Values estimated by a neural network for possibly hypothetical materials.

[ML-r2SCAN shifted to the HSE06 gap] Ba2GdNbO6 (P2_1/c, #14): Abbe number Vd = 29.9
[ML-DFT (r2SCAN)] Au2CPt3Ga4 (P-4m2): min. plasma freq. = 3.34 eV